Surrogate-model predictions

- α-quartz silicon(IV) oxide [P3₂21, No. 154], (C_{O} + Zn_{Si}) complex: ML-predicted hybrid DFT (HSE06) (remark: shallow levels aren't counted) (+2/+1) level's depth below the conduction band minimum 5.11 eV
- θ-aluminium oxide, (W_{Al} + Hᵢ) complex: ML-estimated hybrid DFT (HSE06) pairing energy ((W_{Al}-Hᵢ)⁺¹ formed from W_{Al}⁰ + Hᵢ⁺¹, positive if bound) 1.22 eV